Approximate values from a learned model for known or invented materials

rhombohedral Sb2TeSe2 (#160), N-on-Te substitution
functional: ML-r2SCAN+rVV10 with HSE06 band edges
remark: further charges may be stable
transition level above valence band (0/-1): 0.00 eV

orthorhombic BaGa4O7 (#31), Ni-on-Ga substitution
functional: ML-r2SCAN with HSE06 band edges
remark: further charges may be stable
transition level above valence band (0/-1): 2.78 eV

Ba2MgTe3 (Pnma), Sc on Mg's site
functional: ML-HSE
remark: further charges may be stable
transition level above valence band (0/-1): 2.38 eV

GaAl7O12 (R-3), Cl on O's site
functional: ML-r2SCAN with HSE06 band edges
remark: further charges may be stable
transition level above valence band (0/-1): 6.45 eV